Estimated by a model fitted to DFT

monoclinic HfO2, S on O's site next to interstitial Be
functional: ML-HSE06
remark: shallow levels aren't counted
transition level above valence band (+8/+6): 0.66 eV